Rough figures, taken from calculations and perturbed at random.

The rigid work of separation obtained with approximate r2SCAN meta-GGA for crystalline Mo3Y on amorphous ZrO2 (remark: a learned potential made the glass) is 4.15 J/m².
For the upper limit of the migration energy for three-dimensional diffusion for interstitial Li diffusion in monoclinic zirconium oxide (P2₁/c, no. 14, charge state +1), the approximate r2SCAN meta-GGA value is 2.4 eV.
The approximate r²SCAN+rVV10 with HSE06 band edges data give the Schottky barrier height for electrons for a Pt₂Si(101) (I4/mmm)/GeS(100) (Pnma) stack (remark: this method failed a lab check: a barrier's change between two metals on one substrate) as about 1.08 eV.
Approximate r²SCAN+rVV10 predicts the interface separation energy for HfB₁₂(110) (Fm3̄m)/Y₂O₃(110) (Ia3̄) (remark: this method failed a lab check: work of separation) to be about 2.30 J/m².
The entry for the Mg_Hf–Cuᵢ pair in baddeleyite-type hafnium dioxide records the approximate PBE0 binding energy Eb (Mg_Hf⁻² + Cuᵢ⁻¹ ⇌ (Mg_Hf–Cuᵢ)⁻³, energy cost of separating the pair) as about 0.37 eV.
Approximate r²SCAN (VASP, on a learned potential's structure, mesh ang: 48) predicts the average segregation energy per defect for the Σ17(223) Cu GB with S_Cu at the loose site to be -0.26 eV.
When Ge on Zr's site next to Sr on Zr's site in monoclinic ZrO2 (P21/c) is treated with approximate HSE06 hybrid DFT, the metastable (-1/-2) charge transition level above the VBM is about 1.45 eV.
Q: What is the approximate r2SCAN meta-GGA segregation energy E_seg from the GaAs interior for a substitutional Ge impurity (Al or Ga site) at the Al₀.₅Ga₀.₅As/GaAs(001) interface (0.78 x 10^14 cm^-2)? A: about 0.02 eV.
What does approximate HSE06 hybrid DFT give for the binding energy Eb (EF at midgap, energy cost of separating the pair) of the S_O–V_Si pair in α-quartz silicon(IV) oxide? about 6.59 eV.
Based on approximate r2SCAN meta-GGA, the relative energy E_rel on an interior Si lattice site (main interface site taken as zero) for Sb in place of Ge or Si at the interface of Si0.5Ge0.5 on Si(110) (1.19×10¹⁴ per cm²) (remark: the alloy is an ordered stand-in) is estimated at about -0.03 eV.
As for the AlGaAs (Al fraction 0.8125)/GaAsP (P fraction 0.625) heterojunction, strained to GaAs (001), the CBO (second layer relative to the first layer) with approximate HSE06 + spin-orbit coupling comes out at -0.1 eV.
